About these data: all values are estimated by a machine-learned model of the named method and are neither calculated nor measured. Some random noise has been added.

Method: ML-estimated r²SCAN+rVV10; property: relaxed adhesion energy (work per area to split the interface, minimized over which surface keeps the impurity); structure: Sn(100)/PtSi(111) (MnP type) with 10.5 silicon atoms per square nanometre between film and substrate (remark: this method has passed no lab check, and failed one on pairs that react); value: 1.0 J/m2.
With ML-estimated r²SCAN+rVV10, the relaxed work of adhesion for the Sb(0001)/Ta-terminated Ta₂N(101̄1) (ε-Fe2N type) stack with 1.33 ML of boron between the layers (remark: this method has passed no lab check, and failed one on pairs that react) is 1.39 J/m2.
We report the ML-estimated DFT-r2SCAN relaxed work of adhesion for the interface between Sn(100) and B-terminated ScB₂(0001) (aluminium diboride type) containing 1.3e15 atoms/cm² of sulfur (remark: not checked against measurements) as 0.1 J/m2.
In this work, the impurity-modified work of separation for the Cr(110)/ZnO(101̄0) (wurtzite type) stack with 11.9 atoms of hydrogen per square nanometre between the layers (remark: this method failed a lab check: a work of adhesion's change between two substrates) at the ML-estimated r²SCAN+rVV10 level is about 1.1 J/m2.
If you need the work of separation after relaxation for Ni(111) on RuO₂(110) (rutile type) with 2.6 atoms of boron per square nanometre trapped beneath the film (remark: not checked against measurements), ML-estimated DFT-r2SCAN gives 1.84 J/m2.
We report the ML-estimated DFT-r2SCAN relaxed interfacial work of separation for the Cu₃Au(111)-on-Co-terminated CoSi(111) (FeSi type) interface carrying nitrogen at a coverage of 0.81 ML (remark: not checked against measurements) as 0.8 J/m2.
The ML-estimated DFT-r2SCAN value of the relaxed film-substrate work of separation for a film of Sn(100) on HfO₂(001) (baddeleyite structure) with 4.7 carbon atoms per square nanometre at the interface (remark: not checked against measurements) is 0.3 J/m2.
The predicted work of adhesion (energy per area to part the interface into relaxed surfaces, leaving the impurity where the energy is lower) for an overlayer of Ir(001) on Al₂O₃(100) (β-gallia structure) with a sheet density of 1.1e15 sulfur atoms per cm² at the buried interface (remark: this method failed a lab check: a work of adhesion's change between two substrates), using ML-estimated r²SCAN+rVV10, is 0.6 J/m2.
With the ML-estimated r²SCAN+rVV10 functional, the interfacial work of separation for ZrN(001) (rock salt type) covered first with 5.7 atoms/nm² of sulfur and then with Ag(111) (remark: this method has passed no lab check, and failed one on pairs that react) works out to about 1.35 J/m2.
